| formula | symmetry | case | theory | remark | result |
|---|---|---|---|---|---|
| CaSn<sub>3</sub> on top of α-Ga<sub>2</sub>O<sub>3</sub> (0001) | - | - | ML-r2SCAN with HSE06 band edges | this method failed a lab check | n-SBH 0.65 eV |
| BaNbO2(PO4) | P21/c | (010) surface | ML-r²SCAN | - | surface formation energy 0.65 J m-2 |
| tetragonal BaZrN<sub>2</sub> (001) covered by cubic antiperovskite Ca<sub>3</sub>PN (110) | - | - | ML-r2SCAN+rVV10 with HSE06 band edges | - | valence band offset E<sub>v</sub>(Ca<sub>3</sub>PN) − E<sub>v</sub>(BaZrN<sub>2</sub>) 1.06 eV |
| non-crystalline ZrLaO<sub>x</sub>N<sub>y</sub> (Zr:La = 88:12, O:N = 50:50) | - | - | ML-r²SCAN | a learned potential made the glass | static relative permittivity ε<sub>r</sub> 29.2 |
| orthorhombic Mo<sub>3</sub>O<sub>4</sub>N | Cmcm | - | ML-r2SCAN+U | - | compression modulus 218 GPa |
| orthorhombic CaTaO<sub>2</sub>N | Ima2 | - | ML-HSE06 | - | estimated band gap 2.46 eV |
| NH4F | P-43m | - | ML-HSE06 | - | estimated band gap 8.33 eV |
| cubic Sc<sub>2</sub>InO<sub>4</sub> | Fd-3m | - | ML-r²SCAN | without LO-TO splitting | highest optical phonon frequency at Γ 596 cm^-1 |